Estimated by a model fitted to DFT

With estimated HSE06, we obtain for P interstitial in the -1 charge state in BeO (P63mc) (wurtzite) a long-range migration barrier of 1.57 eV.
Calculations on K on Al moving with a neighbouring V_Al in the -5 charge state in Al2O3 (θ-phase) with ML-estimated HSE06 yield a migration enthalpy of 2.88 eV.
Calculations on the Fe_Mg–V_Mg complex carrying total charge 0 in MgO (Fm-3m) (rock-salt) with ML-estimated r2SCAN yield an activation energy for migration of 2.62 eV.
Calculations on Ga migration by the vacancy mechanism in Si (Fd-3m) (diamond-cubic, on Si's site, paired with a vacancy of Si, charge +1) with ML-r2SCAN yield an activation energy for migration of 1.47 eV.
With surrogate r2SCAN, we obtain for Hf(i) with charge +2 in ZrSiO4 (zircon-type) a migration enthalpy of 0.53 eV.
Calculations on diffusing Pt interstitials carrying total charge 0 in tetragonal ZrO2 with estimated r2SCAN yield a migration barrier of 1.5 eV.
With estimated r2SCAN, we obtain for Be_Y–V_Y pair [-4] in YOF (rhombohedral) a migration enthalpy of 2.52 eV.
Calculations on bismuth migration by the vacancy mechanism in SiC (P63mc) (4H, on Si's site, paired with a vacancy of Si, charge -1) with estimated r2SCAN yield a migration barrier of 4.26 eV.
Calculations on the interstitial B atom in charge state +1 in Y3Al5O12 (Ia-3d) (garnet) with surrogate r2SCAN yield a long-range migration barrier of 1.19 eV.
Calculations on Ta_Ga with a neighbouring V_Ga in the +2 charge state in GaSb (zinc-blende) with ML-estimated r2SCAN yield a migration enthalpy of 1.93 eV.
Calculations on interstitial N atoms with charge -1 in wurtzite ZnO with ML-r2SCAN yield a migration enthalpy of 1.56 eV.
Calculations on the interstitial Ru atom carrying total charge 0 in AlN (P63mc) (wurtzite) with ML-r2SCAN yield a migration energy of 1.55 eV.
With ML-predicted HSE06, we obtain for mobile interstitial In in charge state +3 in HfO2 (monoclinic) a diffusion barrier of 2.35 eV.
With ML-estimated r2SCAN, we obtain for the interstitial W atom [0] in wurtzite GaN a hopping barrier for long-range diffusion of 1.49 eV.
Calculations on the +1 state of interstitially diffusing As in bixbyite Y2O3 with ML-estimated r2SCAN yield a migration energy of 1.04 eV.
With surrogate r2SCAN, we obtain for the F interstitial in Ir (Fm-3m) (fcc) a diffusion barrier of 1.48 eV.